Estimates, from a fitted model

For each compound: ML-estimated bulk modulus [GPa]; ML-estimated shear modulus [gigapascals]; ML-estimated total thermal conductivity [W/(m K)]; ML-estimated T_m [K]
Zn(YH4)2 64, 43.7, 3.0, 990
CaFeSbF (Cmme, No. 67) 65, 30.9, 2.6, 1400
Ti3As7 116, 73, 4.6, 1400
FeRu2O4 203, 57, 6.1, 1600
CeFeGe13 84, 49.8, 6.1, 950
Ba5Sm6Lu4Al6O29 144, 84, 2.5, 2200
Nb5O4 237, 115, 22, 2200
B9H8Se 14.2, 8.9, 4.1, 550
Rb5Al19 (I4/m) 41.1, 23.7, 27, 1000
Ba2GeC 32.5, 15.9, 1.3, 1200
NaBeP3O9 (P212121, No. 19) 43.3, 31.2, 2.1, 1100
Sr4V2O9 76, 37.8, 2.4, 1800
GdZnO3 153, 61, 3.7, 1800
Nb3Fe 204, 78, 18, 1900
Ti5.009Ge2.74Ir0.241Fe0.01 136, 82, 5.9, 2100
GaSn3N5 181, 107, 25, 1600
dichromium carbide (Cr2C) 242, 136, 10, 1900
Au2Ge2Y 105, 28.4, 20, 1300
Ni2Mn0.59In1.41 123, 44.8, 25, 1200
Na6GdBr9 19.1, 9.1, 0.74, 840
Cu4Ta2O9 114, 52, 3.1, 1600
V0.1Ta0.9S3 35.5, 21.7, 2.4, 1200
CsPd2Br5 12.7, 6.4, 0.8, 700
Ca0.79La0.21MnO3 (Pnma, No. 62) 181, 103, 2.9, 1900